Rough figures, taken from calculations and perturbed at random

{"compound": "wurtzite GaN", "space_group": "P63mc", "system": "tin on the gallium site beside a Fe_Ga substitution", "method": "approximate HSE06", "binding energy at E_F = the valence band's top [eV]": 0.33}
{"compound": "InGaZnO4", "space_group": "P2/m", "system": "interstitial B atom [+3], ordered crystalline", "method": "approximate HSE06", "activation energy for migration (along [0 1 0]) [eV]": 0.69}
{"compound": "GeO2", "system": "Ar(i)^0, α-quartz", "method": "approximate r2SCAN", "migration energy (along [0 0 1]) [eV]": 0.16}
{"compound": "β-Ga2O3", "system": "Li-on-Ga substitution paired with S at a site normally held by O at nearest-neighbour distance", "method": "approximate HSE06", "remark": "Li_Ga–S_O(+6) may not be converged; Li_Ga–S_O(+4) has rearranged away from the named sites", "+6/+4 level, VBM-referenced [eV]": 0.8}
{"compound": "HfZrO4", "space_group": "Pc", "system": "complex of La on the Hf site and Y replacing a Hf atom, an ordered alloy", "method": "approximate HSE06", "remark": "the host may rearrange around La_Hf–Y_Hf(+2); the host may rearrange around La_Hf–Y_Hf(+1)", "transition level above valence band (+2/+1) [eV]": 0.41}
{"compound": "monoclinic HfO2", "system": "Au interstitial carrying total charge +3", "method": "approximate r2SCAN", "energy barrier for diffusion (excluding formation) (in all three dimensions) [eV]": 3.91}
{"compound": "TiO2", "system": "interstitial Zn atom [+2], rutile", "method": "approximate r2SCAN", "diffusion barrier (along [0 0 1]) [eV]": 0.33}
{"compound": "zinc-blende InP", "space_group": "F-43m", "system": "Sn replacing an In atom beside substitutional Se on the P sublattice", "method": "approximate HSE06", "+2/+1 level below the conduction band minimum [eV]": 0.4}
{"compound": "hexagonal La2O3", "space_group": "P-3m1", "system": "Y on La's site next to a vacancy of La", "method": "approximate HSE06", "remark": "the host may rearrange around Y_La–v_La(0); the host may rearrange around v_La(0)", "binding energy with pair and constituents neutral [eV]": 0.08}
{"compound": "In0.5Ga0.5As, with In and Ga in alternate (001) planes (the real alloy is mostly random)", "system": "C_As-Te_As pair", "method": "approximate HSE06", "neutral complex dissociation energy [eV]": 1.43}
{"compound": "monoclinic ZrO2", "system": "Ti-on-Zr substitution and a single Zr vacancy on neighbouring sites", "method": "approximate HSE06", "remark": "the host may rearrange around Ti_Zr–v_Zr(0); the host may rearrange around Ti_Zr–v_Zr(-2); Ti_Zr–v_Zr can rearrange into a lower defect", "0/-2 ionization level above the VBM [eV]": 1.65}
{"compound": "α-quartz SiO2", "system": "N occupying one O site in the first coordination shell of interstitial Li", "method": "approximate HSE06", "remark": "the host may rearrange around N_O–Li_i(-2); some electrons of N_O–Li_i(-2) may be the host's own", "transition level above valence band (0/-2) [eV]": 8.04}
{"compound": "BN", "space_group": "F-43m", "system": "one Mg atom in place of a host B atom in the first coordination shell of C on the N sublattice", "method": "approximate HSE06", "-1/-2 thermodynamic level below the CBM [eV]": 2.25}
{"compound": "beta-SiC", "system": "B on Si's site next to P on Si's site", "method": "approximate HSE06", "remark": "at or just beyond a band edge in HSE06", "thermodynamic +1/0 level above the valence band [eV]": 0.1}
{"compound": "zinc-blende GaAs", "system": "Sn_Ga-Te_As complex", "method": "approximate HSE06", "binding energy (Fermi level at mid-gap) [eV]": -0.32}
{"compound": "θ-Al2O3", "system": "V_Al-V_O pair", "method": "approximate HSE06", "remark": "v_Al(-3) may not be converged", "pair binding energy (v_Al(-3) + v_O(+1) → v_Al–v_O(-2)) [eV]": 3.48}
{"compound": "silicon", "system": "Pt-on-Si substitution immediately neighbouring As at a site normally held by Si", "method": "approximate HSE06", "defect-pair binding energy for As_Si(+1) + Pt_Si(-1) + e⁻ → As_Si–Pt_Si(-1) [eV]": 0.86}
{"compound": "bixbyite In2O3", "system": "interstitial O directly beside Ga at a site normally held by In", "method": "approximate HSE06", "remark": "Ga_In–O_i(-2) is lower with its parts further apart; at or just beyond a band edge in HSE06", "transition level above valence band (0/-2) [eV]": 2.48}
{"compound": "GaP", "system": "Mn on interstitial sites in charge state 0, zinc-blende, unpaired electrons: 3", "method": "approximate HSE06", "kinetic barrier to long-range diffusion (in all three dimensions) [eV]": 0.27}
{"compound": "rhombohedral LaAlO3", "space_group": "R-3c", "system": "nearest-neighbour pair of Si on the Al sublattice and an empty O lattice site", "method": "approximate HSE06", "binding energy of the pair in charge state +2 [eV]": 0.01}
{"compound": "SiGe", "space_group": "F-43m", "system": "Pt on interstitial sites, q = 0, ordered zinc-blende", "method": "approximate r2SCAN", "energy barrier for diffusion (excluding formation) (in all three dimensions) [eV]": 0.71}
{"compound": "wurtzite AlN", "system": "Hf_Al-V_N pair", "method": "approximate HSE06", "transition level above valence band (+3/+2) [eV]": 0.56}
{"compound": "Ge-I", "system": "Al on Ge's site next to Sn on Ge's site", "method": "approximate HSE06", "binding energy (positive if they attract) (Al_Ge(-1) + Sn_Ge(0) → Al_Ge–Sn_Ge(-1)) [eV]": -0.14}
{"compound": "bixbyite Sc2O3", "system": "one Mg atom in place of a host Sc atom and F substituting for O on neighbouring sites", "method": "approximate HSE06", "charge-neutral pair binding energy [eV]": 5.4}